Surrogate-model predictions (not simulated directly).

Ge1 Li3 S2 (P2/c) was studied in ML-r2SCAN, where its effective mass of holes equals 0.59 mₑ. Within ML-HSE06, Ba6 Ca3 Ge8 La1 Sr2 (P1) is found to have a predicted Eg of 0.04 eV. Within ML-r2SCAN, Li4 O4 Si1 (Cmcm) is found to have an effective mass of holes of 3.9 mₑ. Si replacing Sn in ordered Sn₀.₅Ge₀.₅O₂ (Cmmm) was studied in ML-HSE06 (remark: further charges may be stable), where its charge-state transition level (0/-1) referenced to the VBM equals 3.56 eV. Within an ML model of a learned potential, amorphous Ga7Sb6Se62Te25 is found to have a ρ_mass of 4.88 g/cc. Within ML-r2SCAN+rVV10, I41md NbAs(103) on P4/mmm CoPt(100) (remark: this method failed a lab check) is found to have an ideal work of separation of 3.07 J m-2. the (110) Ge3 Ni2 O8 surface (C2/m) (from the bulk band edges) was studied in ML-HSE06, where its ionization energy equals 8.34 eV. cubic CoAl (110) on orthorhombic BaAg₂ (121), lattice match 4 was studied in ML-r2SCAN+rVV10 (remark: this method failed a lab check), where its ideal work of separation equals 1.92 J m-2. Within ML-r2SCAN, SrBiGaB2O7 (P-1) is found to have a shear modulus G of 44.4 GPa. Within ML-HSE06 + spin-orbit coupling, In0.3125Ga0.6875As/In0.0625Al0.9375As0.875Sb0.125 on InP(001) (remark: this method failed a lab check) is found to have a conduction band offset Ec(In₀.₀₆₂₅Al₀.₉₃₇₅As₀.₈₇₅Sb₀.₁₂₅) − Ec(In₀.₃₁₂₅Ga₀.₆₈₇₅As) of 0.67 eV. a GaN channel with an amorphous Al₀.₈Ta₀.₂O₁.₄₆P₀.₁₆ dielectric was studied in ML-r2SCAN with hybrid band edges (remark: a learned potential made the glass; this method failed a lab check), where its conduction band offset (Al₀.₈Ta₀.₂O₁.₄₆P₀.₁₆ minus GaN) equals 2.62 eV. Cl1 H1 Li1 (I4/mmm) was studied in ML-r2SCAN+rVV10, where its effective mass of holes equals 2.56 mₑ.